Estimated by a model fitted to DFT

Crystal & Functional & Remark & Work of separation [J/m²] \\
\hline
ZnSe(110) [F-43m] with a NbAs(001) [I4_1md] overlayer & ML-estimated r2SCAN+rVV10 & this method failed a lab check: work of separation & 1.89 \\
Ta2O5(110) [C2/c] with a NbGa3(001) [I4/mmm] overlayer & ML-estimated r2SCAN+rVV10 & this method failed a lab check: work of separation & 1.18 \\
I4/mmm TiH2(101) on I4/mmm La2O2Te(103) & ML-estimated r2SCAN+rVV10 & this method failed a lab check: work of separation & 0.93 \\
CuAlTe2(110) [I-42d] with a TbHg(110) [Pm-3m] overlayer & ML-estimated r2SCAN+rVV10 & this method failed a lab check: work of separation & 1.39 \\